# Predictions of a model fitted to DFT for possibly hypothetical materials (not simulated directly)

ML-r2SCAN+U and HSE06 run on AlVF5 [Immm] finished: strongest infrared line = 612 cm-1
ML-r2SCAN+rVV10 and HSE06 run on RuOBr2 [Immm] finished: strongest infrared line = 637 cm-1
ML-DFT (r2SCAN) run on BaNaSF [Cm] finished: strongest infrared line = 189 cm-1
ML-r2SCAN+U and HSE06 run on BaLaIrNiO6 [P1] finished: strongest infrared line = 495 cm-1
ML-r2SCAN+rVV10 and r2SCAN run on LiInTeSe [I212121] finished: strongest infrared line = 306 cm-1
ML-DFT (r2SCAN) run on La3Ta2In2SbO15 [Pm] finished: strongest infrared line = 314 cm-1
ML-r2SCAN+rVV10 and r2SCAN run on ZrW2O8 [P-3m1] finished: strongest infrared line = 742 cm-1
ML-DFT (r2SCAN) run on Ba9Sr6Zr10Ti5O45 [P222] finished: strongest infrared line = 162 cm-1
ML-r2SCAN+U and HSE06 run on Cr2CdFeTeSeS3 [Cm] finished: strongest infrared line = 304 cm-1
ML-DFT (r2SCAN) run on Na2Al3CO8 [C2/c] finished: strongest infrared line = 1162 cm-1
ML-r2SCAN+U and HSE06 run on NiWPt2O6 (nickel tungsten platinum oxide) [Cmmm] finished: strongest infrared line = 640 cm-1
ML-r2SCAN+U and HSE06 run on YNi(SO4)(OH)3 [Pnma] finished: strongest infrared line = 1567 cm-1
ML-r2SCAN+U and PBEsol+U run on Mg4CdTe7Se10 [Cm] finished: strongest infrared line = 174 cm-1
ML-DFT (r2SCAN) run on RaZnGaF7 (radium zinc gallium fluoride) [P2/c] finished: strongest infrared line = 430 cm-1
ML-r2SCAN and HSE06 run on BaCoN3 [C2/m] finished: strongest infrared line = 1898 cm-1
ML-DFT (r2SCAN) run on NiSc2O4 [R-3m] finished: strongest infrared line = 354 cm-1
ML-DFT (r2SCAN) run on NaMg2F5 (sodium magnesium fluoride) [Cmcm] finished: strongest infrared line = 468 cm-1
ML-r2SCAN+U and HSE06 run on NiCoF5 (nickel cobalt fluoride) [C2/c] finished: strongest infrared line = 549 cm-1
ML-r2SCAN and HSE06 run on NbPbCl4 (niobium lead chloride) [P-43m] finished: strongest infrared line = 252 cm-1
ML-r2SCAN+rVV10 and r2SCAN run on RbMgF3 [P63/mmc] finished: strongest infrared line = 404 cm-1
ML-DFT (r2SCAN) run on Ba5Ti2Zn9Sn3N16 [Cm] finished: strongest infrared line = 530 cm-1
ML-r2SCAN+rVV10 and r2SCAN run on Zn2Ga3CuAg2Se8 [Cmcm] finished: strongest infrared line = 225 cm-1
ML-DFT (r2SCAN) run on Sr7HgTe7 [P4/nmm] finished: strongest infrared line = 97 cm-1
ML-DFT (r2SCAN) run on Mg3Ga2S6 (magnesium gallium sulfide) [R3] finished: strongest infrared line = 345 cm-1